Surrogate-model predictions

bixbyite In2O3 (Ia-3), Te on O's site next to Zr on In's site by surrogate HSE06 hybrid DFT -> association energy ((Te_O–Zr_In)^{5+} formed from Te_O^{4+} + Zr_In^{1+}, positive means attraction) -1.1 eV